Rough figures, taken from calculations and perturbed at random

| Formula | Space group | System | Method | Remark | Result |
|---|---|---|---|---|---|
| GaN | - | C atom occupying a N lattice site complexed with interstitial F (C<sub>N</sub>–F<sub>i</sub>) | approximate HSE06 | C_N–F_i can rearrange into a lower defect; F_i can rearrange into a lower defect | E<sub>bind</sub> for C<sub>N</sub><sup>0</sup> + F<sub>i</sub><sup>0</sup> → (C<sub>N</sub>-F<sub>i</sub>)<sup>0</sup> (energy released on pairing) 1.99 eV |
| ZnO | - | Mg atom occupying a Zn lattice site complexed with a Si atom occupying a Zn lattice site (MgZn–SiZn) | approximate HSE06 | - | E<sub>bind</sub> for n-type limit, E<sub>F</sub> = E<sub>c</sub> (energy released on pairing) -0.16 eV |
| cubic Y<sub>2</sub>O<sub>3</sub> | - | N atom occupying an O lattice site complexed with a N atom occupying an O lattice site (NO–NO) | approximate HSE06 | - | E<sub>bind</sub> for n-type limit, E<sub>F</sub> = E<sub>c</sub> (energy released on pairing) -0.06 eV |
| α-Al2O3 | R-3c | Zr on Al's site next to Zr on Al's site | approximate HSE06 | - | E<sub>bind</sub> for Zr<sub>Al</sub><sup>-</sup> + Zr<sub>Al</sub><sup>0</sup> → (Zr<sub>Al</sub>-Zr<sub>Al</sub>)<sup>-</sup> (energy released on pairing) 2.1 eV |